Sr4ZnSn in P-1
functional: ML-r²SCAN
density of states at the Fermi level: 0.398 per eV per atom

La3TiBr3 in Amm2
functional: ML-r2SCAN+rVV10
ρλ product along the best axis: 63.3 ×10⁻¹⁶ Ω m²

non-crystalline Ba56Al39P5
functional: ML-r²SCAN
remark: a learned potential made the glass
average coordination number: 10.0

Cs3Rb9Y8I36 in C2
functional: ML-r²SCAN
atomic volume: 49.4 Å^3/atom

Cu8Zn2Ru in C2/m
functional: ML-r²SCAN
lowest plasmon energy: 11.7 eV

Pb(111) coating on LaOCl(001) (matlockite type)
functional: ML-r2SCAN+rVV10
interlayer distance at the interface: 3.47 Å

La2NiAg in P4/mmm
functional: ML-r²SCAN
magnitude of the spin polarisation P at the Fermi energy: 4.4 %

TmNbIn7Bi7O25 in R32
functional: ML-r²SCAN
E: 121 GPa

Zn3ScPd4 in P4/mmm
functional: ML-r²SCAN
remark: probably metallic, and in good metals electrons carry most of the heat
minimum lattice contribution to the thermal conductivity: 0.826 W/(m·K)

Ra3Nb2Se8 in R-3m
functional: ML-r2SCAN+rVV10
average sound velocity: 1.72 km/s

Y2CoRhZn in Imm2
functional: ML-r²SCAN
ε2 at 633 nm: 18.5

Y5AlTe4 in I4/m
functional: ML-r2SCAN+rVV10
net magnetization: 0.000 μB per atom